At the ML-r2SCAN+rVV10 level, amorphous Nb–Se–S (31 at.% Nb, 43 at.% Se and 26 at.% S) (remark: a learned potential made the glass) shows a formation energy of -0.77 eV/atom.
At the ML-r2SCAN level, La5Sn4 (C2/m) shows an intrinsic resistivity at 300 K of 178 μΩ·cm.
According to ML-r2SCAN, amorphous TiNbZnOx (Ti:Nb:Zn = 61:30:9) (remark: a learned potential made the glass) has a total dielectric constant (electronic + ionic) of 28.3.
At the ML model of the study of a defect (r2SCAN, against HSE06's band edges) level, a Naᵢ center in O₈Th₃Ti (I4̄2m) (remark: further charges may be stable) shows a defect formation energy at mid-gap under the most favorable growth conditions of 0.92 eV.